{"formula": "TlInF6(31-1) surface", "sg": "P21/m, No. 11", "case": "from the bulk band edges", "xc": "ML-DFT-HSE06", "IP [eV]": 11.4}
{"formula": "Sr2InTaO6(110) surface", "sg": "Fm-3m, No. 225", "case": "from the bulk band edges", "xc": "ML-DFT-HSE06", "IP [eV]": 7.2}
{"formula": "RaAs2O4(001) surface", "sg": "C2, No. 5", "case": "from the bulk band edges", "xc": "ML-r2SCAN+rVV10", "IP [eV]": 5.5}
{"formula": "olivine-type Mn2SiSe4(011) surface", "case": "from the bulk band edges", "xc": "ML-DFT-r2SCAN", "IP [eV]": 5.4}
{"formula": "Na2ZnS2(110) surface", "sg": "Ibam, No. 72", "case": "from the bulk band edges", "xc": "ML-DFT-HSE06", "IP [eV]": 4.4}
{"formula": "SrIn4HgTe2O4(100) surface", "sg": "C2/m, No. 12", "case": "from the bulk band edges", "xc": "ML-r2SCAN+rVV10", "IP [eV]": 4.8}
{"formula": "Bi2Te3", "sg": "C2/m", "case": "(001) surface, from the bulk band edges", "xc": "ML-r2SCAN+rVV10", "IP [eV]": 5.2}
{"formula": "AgIn2PSe2(100) surface", "sg": "I-4m2, No. 119", "case": "from the bulk band edges", "xc": "ML-r2SCAN+rVV10", "IP [eV]": 5.3}
{"formula": "Pr7ScNb8O32(201) surface", "sg": "C2, No. 5", "case": "from the bulk band edges", "xc": "ML-DFT-HSE06", "remark": "4f levels left out", "IP [eV]": 7.7}
{"formula": "CsBe2(HPO4)(PO4)", "sg": "P-1, No. 2", "case": "(001) face, from the bulk band edges", "xc": "ML-DFT-HSE06", "IP [eV]": 7.8}
{"formula": "YScO2Se(100) surface", "sg": "P21/m, No. 11", "case": "from the bulk band edges", "xc": "ML-DFT-r2SCAN", "IP [eV]": 5.7}
{"formula": "RbBaUO4(100) surface", "sg": "I4mm, No. 107", "case": "from the bulk band edges", "xc": "ML-DFT-HSE06", "IP [eV]": 3.6}
{"formula": "BaSe3S4(001) surface", "sg": "P-1, No. 2", "case": "from the bulk band edges", "xc": "ML-r2SCAN+rVV10", "IP [eV]": 5.3}
{"formula": "Li2CuAs(110) surface", "sg": "F-43m, No. 216", "case": "from the bulk band edges", "xc": "ML-DFT-HSE06", "IP [eV]": 3.3}
{"formula": "InHfSbS5(100) surface", "sg": "Pnma, No. 62", "case": "from the bulk band edges", "xc": "ML-DFT-HSE06", "IP [eV]": 6.3}
{"formula": "BeZnP4(110) surface", "sg": "P43, No. 78", "case": "from the bulk band edges", "xc": "ML-DFT-HSE06", "IP [eV]": 5.7}